Estimated by a model fitted to DFT

Formula  Symmetry  System  Functional  Result
rutile TiO2  -  Mg on the Ti sublattice paired with one Sn atom in place of a host Ti atom at nearest-neighbour distance  estimated HSE06  binding energy at E_F = mid-gap -0.06 eV
m-ZrO2  -  interstitial Cu atom and Cl at a site normally held by O on neighbouring sites  ML-estimated HSE06  binding energy (positive if they attract) (Cl_O(+1) + Cu_i(+1) → Cl_O–Cu_i(+2)) 0.2 eV
wurtzite BeO  P63mc  Cr_i-Cr_i pair  ML-estimated HSE06  association energy for Cr_i(-1) + Cr_i(0) → Cr_i–Cr_i(-1) 1.75 eV
m-HfO2  -  As_Hf-Y_Hf pair  surrogate HSE06  binding energy (positive if they attract) (As_Hf(-1) + Y_Hf(-1) → As_Hf–Y_Hf(-2)) -0.02 eV
zinc-blende GaAs  -  Cu_i-K_i complex  ML-estimated HSE06  stabilization energy of the pair in Cu_i(+1) + K_i(+1) → Cu_i–K_i(+2) -0.12 eV
wurtzite AlN  -  Ag on the Al site next to an extra, interstitial H atom  estimated HSE06  neutral-state association energy 4.42 eV
wurtzite GaN  -  La on Ga's site next to interstitial F  ML-estimated HSE06  pair binding energy at total charge 0 0.85 eV
β-Si3N4  -  Nb on Si's site next to interstitial Fe  ML-HSE06  binding energy (positive if they attract) (Nb_Si(0) + Fe_i(0) → Nb_Si–Fe_i(0)) 1.04 eV